Estimates, from a fitted model

# ML-estimated bandgap [electron-volts]; ML-estimated characteristic Debye temperature [K]; ML-estimated hardness [GPa]
Rb2NaDyI6 3.61 114 0.58
Tl3Ta2InS11 1.72 163 1.24
Se0.08S0.92 2.45 181 0.63
Cu0.56Mn0.44Fe2O4 1.23 495 7.9
SrLaAgTe3 1.65 177 1.49
P4bm Yb3Ge6N11 2.57 482 15.4
KInP14 1.59 293 3.83
RuO0.2S1.72 1.32 518 16.9
Ga2Ag2SnS6 2.32 231 2.48
RbSrAu5O9 1.89 245 5.1
CsHo0.1Tm1.9Cu3Se5 1.63 211 2.29
Sr3HoHO4 4.53 371 5.1
Ba3SiSb2Se8 1.40 179 1.65
Al2GeLi2Se6 2.82 248 2.98
TiSe1.9S0.1 0.08 235 1.40
Cs2LiAuCl6 2.02 147 1.10
Y1.6Tb0.4O3 5.33 458 8.2
LiLa2Al3Se8 2.78 238 3.25
Li0.19Cd0.81Si1.2Ga0.8N3 3.52 597 13.8
Rb0.15Cs0.85AgCl2 3.98 140 0.346
TlGa2CdBr9 3.81 125 0.72
Sr2ZnO3 4.15 405 5.3
ZnAu0.5Na0.5AsS4 1.99 219 1.73
C2/c Sc2Te4O11 3.81 307 4.33